Estimates, from a fitted model

Columns: ML-estimated mean atomic volume [Å³/atom]; ML-estimated thermal conductivity [W/(m K)]
CdFe2Cu2O6: 10.94, 4.2
Zn₂Cd₂OCl₆ (Fd3̄m, #227): 22.1, 0.9
CuIn₂AsSe₂: 25.4, 3.4
intermetallic MoGaCu₂: 13.35, 32
AlSbH₉C₃Br₃: 15.78, 1.4
Rb3Zn0.1Ni0.9F7: 17.01, 0.9
strontium tin calcium oxide (SrSnCaO₄): 13.86, 3.2
Eu4Ga2O9 (P21/c): 14.40, 4.3
KErCr2O8: 15.00, 3.2
Si₇Pd: 17.14, 16
sodium rubidium iron fluoride (Na₃Rb₃Fe₂F₁₂): 15.32, 1.9
SrZnGeSe₄: 26.8, 1.0
manganese bismuth phosphide (Mn₂Bi₃P₄): 20.6, 2.3
WMo1.92Ir0.08O6: 11.00, 10
CoGeF₆: 12.22, 3.4
Mn₃PbO₁₂F₃: 14.34, 1.7
ytterbium chromium aluminum nitride (Yb₃Cr₃Al₇N₅): 13.58, 5.0
H₈Mg₂N₂O₁₂Se₃: 10.57, 1.3
Cr₃Cu₂O₉F₁₆: 13.32, 1.4
Cs₂BaGe₃S₈: 29.0, 0.68
OsP4Br2O4: 20.7, 3.7
samarium indium oxide (SmInO₂): 16.98, 2.7
Hg0.83Cd0.17Se: 28.2, 0.78
Li14Cr2SN8 (P-3): 10.17, 4.4
gadolinium bismuth oxide (Gd₃Bi₅O₁₂): 16.21, 1.5
Zr16Sb8NiPb2Cl2O8: 18.91, 2.4
Cs₃SC₄O₁₆: 17.72, 1.1
SbPI₈O: 39.8, 0.42
Ag6SnSO8 (I41/amd): 14.33, 1.1
rubidium tin hydride (RbSnH₃): 21.1, 2.0
Ba2La9In28Ni4: 25.6, 16
copper gadolinium palladium selenide (CuGd₂PdSe₅): 22.0, 1.1